Estimates, from a fitted model

For each compound: ML-estimated linear thermal expansion coefficient [10⁻⁶/K]; ML-estimated Vickers hardness [GPa]; ML-estimated formation energy [eV/atom]; ML-estimated compression modulus [gigapascals]
K3SbO4, 24.9 1.63 -1.85 42.3